Predictions of a model fitted to DFT for real and hypothetical materials (not calculations):

We ran ML-r²SCAN on Ba4Lu2HfTi7O26 (C2/m) and found that its static dielectric constant is 34.6.
We ran ML-r²SCAN on AgYGeF<sub>5</sub> (C2, No. 5) (at 300 K) and found that its isotopically pure lattice thermal conductivity is 0.86 W/(m K).